Machine-learning estimates, not calculations

When a nearest-neighbor pair of an extra, interstitial Co atom and Ta at a Hf site in o-HfO2 (Pca21) is calculated with ML-HSE06 (remark: shallow levels aren't counted), the location of ε(-1/-2) above the valence band edge is 5.1 eV.